Values estimated by a neural network for real and hypothetical materials (not first-principles results)

Calculations on the Ti (10-11)–1L MoSSe (Se side down) interface with ML-r2SCAN+rVV10 yield a unrelaxed work of separation of 2.58 J/m².
With ML-HSE06 hybrid DFT, we obtain for La4Al2Fe3Se12 (space group I-4, #82) a predicted band gap of 2.19 eV.
With ML-r2SCAN+rVV10 with HSE06 band edges, we obtain for the RuAl (110)/NaTaO3 (001) (orthorhombic perovskite structure) interface an electron barrier of 0.34 eV.
Calculations on Sr2Mn2OSe2F2 (space group I4/mmm, #139) (evaluated at temperature T = 300 K) with ML-r2SCAN meta-GGA yield an isotopically pure lattice thermal conductivity of 2.00 W/(m K).